# Values estimated by a neural network for real and hypothetical materials

AgNbO3/SrHfxSn1−xO3 (x = 0.5) heterojunction on LSAT(001)
functional: an ML model of a dielectric-dependent hybrid+SOC
remark: this method failed a lab check
valence band offset of AgNbO3 with respect to SrHf0.5Sn0.5O3: 1.62 eV

KNbO3/KTa0.25Nb0.75O3 on Ba0.5Pb0.5TiO3(001)
functional: an ML model of a dielectric-dependent hybrid+SOC
remark: this method failed a lab check
valence band offset of KNbO3 with respect to KTa0.25Nb0.75O3: 0.04 eV

Ca0.5Pb0.5Zr0.5Ge0.5O3/Ca0.5Pb0.5Hf0.25Ge0.75O3 heterojunction on Ca0.5Pb0.5Zr0.5Ge0.5O3(001)
functional: an ML model of a dielectric-dependent hybrid+SOC
remark: this method failed a lab check
valence band offset of Ca0.5Pb0.5Zr0.5Ge0.5O3 with respect to Ca0.5Pb0.5Hf0.25Ge0.75O3: 0.05 eV

KTaO3/K0.5Ag0.5Ta0.75Sb0.25O3 heterojunction on KTaO3(001)
functional: an ML model of a dielectric-dependent hybrid+SOC
remark: this method failed a lab check
valence band offset of KTaO3 with respect to K0.5Ag0.5Ta0.75Sb0.25O3: -0.10 eV